# A fitted model's guesses

Calculations on the Ba-Zn-Bi compound Ba6Zn2Bi (Amm2) with ML-DFT (r2SCAN) yield an interband ε2 (2 eV) of 10.
With ML-DFT (r2SCAN), we obtain for the Mo-Rh-Pt compound MoRhPt4 (C2/m) an interband ε2 (2 eV) of 40.
Calculations on the Sr-Ga-Ni-W compound Sr3Ga2Ni4W6 (P4mm) with ML-DFT (r2SCAN) yield an interband ε2 (2 eV) of 21.
With ML-DFT (r2SCAN), we obtain for the Nb-Cr-Co compound Nb2CrCo3 (R-3m) an interband ε2 (2 eV) of 33.
With ML-DFT (r2SCAN), we obtain for hafnium indium nitride (Hf2InN) (R3m) an interband ε2 (2 eV) of 19.
With ML-r2SCAN+rVV10, we obtain for calcium titanium antimonide (CaTi2Sb2) (P4/mbm) an interband ε2 (2 eV) of 15.
With ML-r2SCAN+rVV10, we obtain for lanthanum chromium palladium selenide (La2Cr3Pd2Se5) (P3m1) an interband ε2 (2 eV) of 7.
Calculations on Ba5Y5AlFeCu8 (P63/mmc) with ML-DFT (r2SCAN) yield an interband ε2 (2 eV) of 13.
Calculations on PdAlCr (F-43m) with ML-DFT (r2SCAN) yield an interband ε2 (2 eV) of 14.
With ML-DFT (r2SCAN), we obtain for Mo3LaRh4 (I4/mmm) an interband ε2 (2 eV) of 34.
Calculations on NdNiPt2Pb2W (Fm-3m) with ML-DFT (r2SCAN) yield an interband ε2 (2 eV) of 22.
With ML-DFT (r2SCAN), we obtain for the Ru-Pt compound Ru4Pt (I4/m) an interband ε2 (2 eV) of 42.
With ML-DFT (r2SCAN), we obtain for the Ca-Rh-Al compound CaRh2Al3 (P4/mmm) an interband ε2 (2 eV) of 13.
With ML-DFT (r2SCAN), we obtain for Zr5NbAu2N3 (C2/m) an interband ε2 (2 eV) of 21.
With ML-DFT (r2SCAN), we obtain for LaIrCuGa5 (Imm2) an interband ε2 (2 eV) of 23.
Calculations on the In-W-Mo compound InWMo2 (P4/mmm) with ML-DFT (r2SCAN) yield an interband ε2 (2 eV) of 31.
Calculations on ScHgAg6 (C2/m) with ML-DFT (r2SCAN) yield an interband ε2 (2 eV) of 18.
Calculations on TiNiRhSn (R-3m) with ML-DFT (r2SCAN) yield an interband ε2 (2 eV) of 18.
Calculations on TaBiSb4Te4Pb4 (R-3m) with ML-r2SCAN+rVV10 yield an interband ε2 (2 eV) of 37.
With ML-DFT (r2SCAN), we obtain for beryllium silver arsenide (BeAg8As4) (I4/m) an interband ε2 (2 eV) of 17.
Calculations on the Pd-Zr-Ga compound Pd6Zr5Ga (Cmmm) with ML-DFT (r2SCAN) yield an interband ε2 (2 eV) of 12.
With ML-DFT (r2SCAN), we obtain for the Ba-V-Sn compound Ba2V3Sn (Cm) an interband ε2 (2 eV) of 16.
With ML-DFT (r2SCAN), we obtain for Ca2Pt4MgGe3 (P-4m2) an interband ε2 (2 eV) of 11.
Calculations on TaMo2Te6 (C2/m) with ML-r2SCAN+rVV10 yield an interband ε2 (2 eV) of 10.
Calculations on the Zr-Ti-Hf compound Zr4TiHf4 (I4/m) with ML-DFT (r2SCAN) yield an interband ε2 (2 eV) of 16.
With ML-r2SCAN+rVV10, we obtain for strontium nickel antimonide (SrNiSb) (P6_3/mmc) an interband ε2 (2 eV) of 8.
Calculations on the Fe-In-Ga compound Fe6In5Ga (Cmmm) with ML-DFT (r2SCAN) yield an interband ε2 (2 eV) of 20.
Calculations on the Sn-Mn compound Sn4Mn (I4/m) with ML-DFT (r2SCAN) yield an interband ε2 (2 eV) of 26.
With ML-DFT (r2SCAN), we obtain for ONi2Pt (Ama2) an interband ε2 (2 eV) of 18.
Calculations on the Au-Ir-Ga compound Au3Ir4Ga (R-3m) with ML-DFT (r2SCAN) yield an interband ε2 (2 eV) of 22.
Calculations on LaHf3Al3GaMo4Ru4 (Pmmm) with ML-DFT (r2SCAN) yield an interband ε2 (2 eV) of 25.
With ML-DFT (r2SCAN), we obtain for yttrium chromium iron boride (Y4Cr3FeB16) (Immm) an interband ε2 (2 eV) of 18.